Machine-learning estimates, not calculations

Within surrogate r2SCAN+rVV10, Pm-3n Nb3Ge(100) on Im-3m Mo(100) is found to have a work of separation W$_{sep}$ of 5.1 J m⁻². I4/mmm TiGa$_3$(001) on a Fm$\bar{3}$m Pb(100) substrate was studied in surrogate r2SCAN+rVV10, where its work of separation W$_{sep}$ equals 1.4 J m⁻². P6$_3$mc CdBr$_2$(0001) on an I4$_1$/amd Mg$_2$NF(101) substrate was studied in surrogate r2SCAN+rVV10, where its work of separation W$_{sep}$ equals 0.4 J m⁻². P6/mmm NbB$_2$(10$\bar{1}$1) on a Pm$\bar{3}$m HfRu(100) substrate was studied in surrogate r2SCAN+rVV10, where its work of separation W$_{sep}$ equals 4.1 J m⁻². P63/mmc Ti2InN(0001) on Im-3m Na(111) was studied in surrogate r2SCAN+rVV10, where its work of separation W$_{sep}$ equals 1.6 J m⁻². Within surrogate r2SCAN+rVV10, P6$_3$/mmc NbSe$_2$(0001) on a Pm$\bar{3}$m HfIr$_3$(111) substrate is found to have a work of separation W$_{sep}$ of 2 J m⁻². F$\bar{4}$3m ZnTe(110) on an Ama2 Sr$_2$GeSe$_4$(010) substrate was studied in surrogate r2SCAN+rVV10, where its work of separation W$_{sep}$ equals 0.6 J m⁻². P6$_3$/mcm Y$_5$Ge$_3$(0001) on a P4$_1$2$_1$2 SiO$_2$(101) substrate was studied in surrogate r2SCAN+rVV10 (remark: this method failed a lab check: work of separation), where its work of separation W$_{sep}$ equals 3.3 J m⁻². Within surrogate r2SCAN+rVV10, R-3m RbTmS2(0001) on P63mc BeO(10-10) is found to have a work of separation W$_{sep}$ of 0.2 J m⁻². Within surrogate r2SCAN+rVV10, P63/mmc Co(0001) on Fm-3m Li3Sb(100) (remark: this method failed a lab check: work of separation) is found to have a work of separation W$_{sep}$ of 1.5 J m⁻². Within surrogate r2SCAN+rVV10, Fd$\bar{3}$m YIr$_2$(111) on a Fm$\bar{3}$m SrF$_2$(111) substrate (remark: this method failed a lab check: work of separation) is found to have a work of separation W$_{sep}$ of 0.8 J m⁻². Cmcm ScGe(111) on a P6$_3$/mmc SrAgP(10$\bar{1}$0) substrate was studied in surrogate r2SCAN+rVV10 (remark: this method failed a lab check: work of separation), where its work of separation W$_{sep}$ equals 1 J m⁻². Fm$\bar{3}$m NaF(100) on an I4/mcm TlInTe$_2$(211) substrate was studied in surrogate r2SCAN+rVV10, where its work of separation W$_{sep}$ equals 0.3 J m⁻².